Machine-learning estimates, not calculations

Calculations on Fm-3m Au(111) on P4/mmm NbIr(110) with ML-estimated r2SCAN+rVV10 yield a work of separation of 3.5 J/m². With ML-estimated r2SCAN+rVV10, we obtain for hexagonal Dy(10-10)/tetragonal MnIr(112) a work of separation of 3.7 J/m². With ML-estimated r2SCAN+rVV10, we obtain for trigonal Ti2O(0001)/zinc-blende BN(110) (remark: this method failed a lab check: work of separation) a work of separation of 3.95 J/m². Calculations on Pm-3m Ni3Si(111) on Pmmn TaNi3(001) with ML-estimated r2SCAN+rVV10 yield a work of separation of 4.89 J/m². With ML-estimated r2SCAN+rVV10, we obtain for P-3m1 TiTe2(0001) on C2/c GdNbO4(110) (remark: this method failed a lab check: work of separation) a work of separation of 0.36 J/m². With ML-estimated r2SCAN+rVV10, we obtain for orthorhombic Ti3B4(001)/cubic antiperovskite Na3OCl(110) (remark: this method failed a lab check: work of separation) a work of separation of 1.18 J/m². Calculations on cubic AlP(110)/cubic Ge(100) with ML-estimated r2SCAN+rVV10 yield a work of separation of 1.4 J/m². With ML-estimated r2SCAN+rVV10, we obtain for orthorhombic PdGe(011)/hexagonal TaB2(0001) a work of separation of 3.3 J/m². With ML-estimated r2SCAN+rVV10, we obtain for hexagonal Zr5Ge3(10-10)/antifluorite Rh2P(100) a work of separation of 4.97 J/m². With ML-estimated r2SCAN+rVV10, we obtain for β-Ta2N(10-10)/monoclinic ScTaO4(010) (remark: this method failed a lab check: work of separation) a work of separation of 2.41 J/m². With ML-estimated r2SCAN+rVV10, we obtain for C2/m Pt3Si(10-1) on Pnnm RuP2(010) (remark: this method failed a lab check: work of separation) a work of separation of 2.57 J/m². Calculations on a Ce(001)/YVO4(110) stack with ML-estimated r2SCAN+rVV10 (remark: this method failed a lab check: a work of adhesion's change between two substrates) yield a work of separation of 1.71 J/m².